formula & symmetry & functional & remark & result \\
\hline
a-NiCoSiB (atomic ratio Ni:Co:Si:B = 64:18:4:14) & - & ML-r²SCAN & a learned potential made the glass & energy of formation -0.03 eV/atom \\
GaWO3(OH)3 & P63 & ML-r²SCAN & without LO-TO splitting & top zone-centre optical mode 3516 cm⁻¹ \\
amorphous Sb73Y27 oxide & - & ML-r²SCAN & a learned potential made the glass & predicted electronic band gap taking tail states into account 2.80 eV \\
mercury tetraborate (HgB$_{4}$O$_{7}$) & Pmn2$_{1}$, orthorhombic & ML-r²SCAN & - & formation energy -2.22 eV/atom \\